Rough figures, taken from calculations and perturbed at random

approximate HSE06 run on α-quartz SiO2 [P3221], F on O's site next to Hf on Si's site finished: binding energy (positive if they attract) (F_O(+1) + Hf_Si(0) → F_O–Hf_Si(+1)) = 0.85 eV
approximate HSE06 run on monoclinic ZrO2 [P21/c], substitutional Cl impurity at the O site paired with a substitutional Mg impurity at the Zr site finished: binding energy (positive if they attract) (between neutral defects) = 5.36 eV
approximate HSE06 run on bixbyite In2O3, substitutional N impurity at the O site paired with an interstitial F atom (remark: N_O–F_i can rearrange into a lower defect; F_i can rearrange into a lower defect) finished: binding energy (positive if they attract) (N_O(-1) + F_i(-1) → N_O–F_i(-2)) = -0.22 eV
approximate HSE06 run on β-Si3N4 [P63/m], P on Si's site next to Si on N's site (remark: some electrons of P_Si–Si_N(-4) may be the host's own; P_Si–Si_N(-4) may not be converged; P_Si–Si_N can rearrange into a lower defect; the host may rearrange around P_Si–Si_N(-4); some electrons of P_Si(-3) may be the host's own) finished: binding energy (positive if they attract) (P_Si(-3) + Si_N(-1) → P_Si–Si_N(-4)) = 2.5 eV
approximate HSE06 run on 4H-SiC [P63mc], Mg on Si's site next to O on C's site finished: binding energy (positive if they attract) (Mg_Si(-1) + O_C(+2) → Mg_Si–O_C(+1)) = 3.01 eV
approximate HSE06 run on rutile TiO2 [P42/mnm], O vacancy defect paired with an interstitial H atom (remark: sensitive to the host's soft mode; the atom fills the vacancy) finished: binding energy (positive if they attract) (v_O(+1) + H_i(0) → v_O–H_i(+1)) = 1.09 eV
approximate HSE06 run on GaN, substitutional Mn impurity at the Ga site paired with a substitutional Zn impurity at the Ga site finished: binding energy (positive if they attract) (Fermi level at mid-gap) = 0.2 eV
approximate HSE06 run on GaAs, substitutional C impurity at the As site paired with a Ga vacancy defect (remark: C_As–v_Ga(0) can rearrange into a lower defect; the host may rearrange around C_As–v_Ga(0); C_As–v_Ga can rearrange into a lower defect; v_Ga can rearrange into a lower defect) finished: binding energy (positive if they attract) (C_As(-1) + v_Ga(0) + h⁺ → C_As–v_Ga(0)) = 0.2 eV
approximate HSE06 run on Si, Sb at a substitutional site paired with Sn at a substitutional site finished: binding energy (positive if they attract) (Sb_Si(+1) + Sn_Si(0) → Sb_Si–Sn_Si(+1)) = 0.18 eV
approximate HSE06 run on bixbyite Y2O3, substitutional Al impurity at the Y site paired with a substitutional Ca impurity at the Y site (remark: the host may rearrange around Al_Y–Ca_Y(+1)) finished: binding energy (positive if they attract) (Al_Y(+2) + Ca_Y(-1) → Al_Y–Ca_Y(+1)) = 0.45 eV
approximate HSE06 run on monoclinic HfO2 [P21/c], substitutional S impurity at the O site paired with a substitutional Y impurity at the Hf site (remark: the host may rearrange around S_O–Y_Hf(+5); S_O–Y_Hf(+5) may not be converged; the host may rearrange around S_O(+6); S_O(+6) may not be converged; a level of S_O–Y_Hf may be missing) finished: binding energy (positive if they attract) (S_O(+6) + Y_Hf(-1) → S_O–Y_Hf(+5)) = 1.45 eV
approximate HSE06 run on alpha-Al2O3, substitutional F impurity at the O site paired with a substitutional Ti impurity at the Al site finished: binding energy (positive if they attract) (F_O(+1) + Ti_Al(0) → F_O–Ti_Al(+1)) = 0.03 eV
approximate HSE06 run on cubic CaF2, substitutional Na impurity at the Ca site paired with a substitutional O impurity at the F site (remark: the host may rearrange around O_F(+2)) finished: binding energy (positive if they attract) (Na_Ca(0) + O_F(+2) → Na_Ca–O_F(+2)) = 1.17 eV
approximate HSE06 run on hexagonal La2O3 [P-3m1], Si on La's site next to interstitial H finished: binding energy (positive if they attract) (Si_La(+1) + H_i(+1) → Si_La–H_i(+2)) = 0.55 eV
approximate HSE06 run on beta-Ga2O3 [C2/m], substitutional Zr impurity at the Ga site paired with interstitial O finished: binding energy (positive if they attract) (Zr_Ga(+1) + O_i(+1) → Zr_Ga–O_i(+2)) = -0.28 eV
approximate HSE06 run on ordered Hf0.5Zr0.5O2 [Pc], substitutional Al impurity at the Hf site paired with a substitutional Mg impurity at the Hf site, ordered arrangement of the alloy atoms finished: binding energy (positive if they attract) (Fermi level at mid-gap) = 0.06 eV
approximate HSE06 run on GaP, substitutional Cd impurity at the Ga site paired with a substitutional Cd impurity at the Ga site finished: binding energy (positive if they attract) (Cd_Ga(-1) + Cd_Ga(-1) + h⁺ → Cd_Ga–Cd_Ga(-1)) = 0.5 eV
approximate HSE06 run on h-BN, B on the N site paired with a substitutional O impurity at the N site finished: binding energy (positive if they attract) (B_N(0) + O_N(+1) → B_N–O_N(+1)) = 0.52 eV
approximate HSE06 run on diamond (C), vacancy paired with a vacancy finished: binding energy (positive if they attract) (v_C(+1) + v_C(+1) → v_C–v_C(+2)) = 3.45 eV
approximate HSE06 run on AlN, substitutional Be impurity at the Al site paired with an interstitial H atom finished: binding energy (positive if they attract) (between neutral defects) = 4.76 eV
approximate HSE06 run on rhombohedral perovskite AlLaO3, substitutional Hf impurity at the Al site paired with an O vacancy defect finished: binding energy (positive if they attract) (between neutral defects) = 0.29 eV
approximate HSE06 run on ZnO, substitutional Na impurity at the Zn site paired with a substitutional S impurity at the O site (remark: Na_Zn–S_O(+5) can rearrange into a lower defect; the host may rearrange around Na_Zn–S_O(+5); Na_Zn–S_O(+5) may not be converged; a level of Na_Zn may be missing; the host may rearrange around S_O(+2)) finished: binding energy (positive if they attract) (Fermi level at the valence band's top) = 3.99 eV
approximate HSE06 run on Ge, Sn at a substitutional site paired with an interstitial H atom finished: binding energy (positive if they attract) (Sn_Ge(0) + H_i(+1) → Sn_Ge–H_i(+1)) = -0.1 eV
approximate HSE06 run on α-quartz GeO2 [P3121], N on O's site next to a vacancy of O (remark: N_O–v_O(0) has rearranged away from the named sites) finished: binding energy (positive if they attract) (N_O(0) + v_O(0) → N_O–v_O(0)) = 1.35 eV